Surrogate-model predictions

Crystal & Functional & Remark & Result \\
\hline
DyCl3(021)/Cs2PtC2(10-10) junction & ML-predicted r2SCAN+rVV10 & - & work of interfacial separation 0.4 J/m² \\
ZnTe(110)/Sc2Se3(001) junction & ML-predicted r2SCAN+rVV10 & - & work of interfacial separation 0.33 J/m² \\
HfSi(210)/MgTi2O5(110) junction & ML-predicted r2SCAN+rVV10 & this method failed a lab check: work of separation & work of interfacial separation 1.32 J/m² \\
Ti2InN(10-10)/W2C(101) junction & ML-predicted r2SCAN+rVV10 & - & work of interfacial separation 2.57 J/m² \\
Ca(100)/Ru4Si3(001) junction & ML-predicted r2SCAN+rVV10 & - & work of interfacial separation 2.74 J/m² \\
Pd3Te2(021)/ThO2(111) junction & ML-predicted r2SCAN+rVV10 & this method failed a lab check: work of separation & work of interfacial separation 0.8 J/m² \\
Bi2Ir2O7(100)/Rb2PbCl6(100) junction & ML-predicted r2SCAN+rVV10 & this method failed a lab check: work of separation & work of interfacial separation 0.76 J/m² \\
RbLaSe2(0001)/NaI(100) junction & ML-predicted r2SCAN+rVV10 & - & work of interfacial separation 0.13 J/m² \\
NbAu2(10-10)/monoclinic BiVO4(110) junction & ML-predicted r2SCAN+rVV10 & this method failed a lab check: work of separation & work of interfacial separation 3.09 J/m² \\
I41/a ZrGeO4(001) on Fm-3m RbBr(100) & ML-predicted r2SCAN+rVV10 & - & work of interfacial separation 0.4 J/m² \\
MnAs(10-11)/RuO2(101) junction & ML-predicted r2SCAN+rVV10 & - & work of interfacial separation 1.84 J/m² \\
Al(001) on PtCoO2(01−12) (delafossite structure) & ML-predicted r2SCAN+rVV10 & this method has passed no lab check, and failed one on pairs that react & work of separation (WoS) 2.95 J/m² \\